Wherever a method is named below, the value is a machine-learned estimate of what it would give, not a calculation or measurement. Some random noise has been added.

ML-estimated HSE06 puts the binding energy (positive if they attract) (between neutral defects) for the (Fe_Ti–C_O) defect complex in antiferrodistortive TiSrO3 at 2.1 eV.
For the (Ag(Ge) + Se(Ge)) complex in Ge, the association energy for neutral defects (positive = bound) at the ML-estimated HSE06 level of theory is 2.2 eV.
The ML-estimated HSE06 number for the E_b (neutral pair from neutral constituents, isolated defects minus complex) of Au on Si's site next to Zn on Ge's site in zinc-blende SiGe (F-43m, an ordered alloy) is about 0.87 eV.
The ML-estimated HSE06 number for the binding energy E_b for neutral pair from neutral constituents (isolated defects minus complex) of W in an interstitial position paired with a N-on-Sb substitution (W_i–N_Sb) in GaSb is about 2.6 eV.
With exchange and correlation described by ML-estimated r2SCAN, the relaxed work of separation (impurity left on the energetically preferred surface) for wurtzite-structured GaN(10-10) coated with Nb(110), with carbon at a dose of 9.9e14 cm^-2 at the boundary (remark: not checked against measurements) is 1.52 J/m2.
When tellurium occupying one Ge site at the Ge(111) face beneath a layer of Nb5Si3 (remark: an idealized interface) is treated with ML-estimated r2SCAN, the segregation energy (dopant energy at the best interface site minus that inside the semiconductor) is -2.44 eV.
With ML-estimated HSE06, the binding energy (positive = bound) for neutral pair from neutral constituents for N on C's site next to interstitial Mn in 3C-SiC (F-43m) is 1.35 eV.
The ML-estimated HSE06 value of the binding energy E$_b$ (positive = bound) for neutral defects for the Ni$_{\mathrm{i}}$–Ag$_{\mathrm{i}}$ pair in zinc-blende SiGe (F-43m, no. 216, chemically ordered alloy) is 0.71 eV.
For the segregation energy (best interface site versus semiconductor bulk, negative values favour pile-up) of beryllium on the Si sublattice at the interface between CuS2 (relaxed from COD 9000742) and Si(110) (remark: an idealized interface), ML-estimated r2SCAN yields about -1.11 eV.
For reference, the ML-estimated HSE06 E_bind (neutral pair from neutral constituents, positive = bound) for the titanium-phosphorus pair (Ti_Si–P_Si) in Si is 1.46 eV.
ML-estimated r2SCAN bulk-to-interface transfer energy (dopant energy at the best interface site minus that in the semiconductor) for magnesium on a host lattice site at the interface of Nb3Ir on Si(111) (remark: an idealized interface): -2.9 eV.
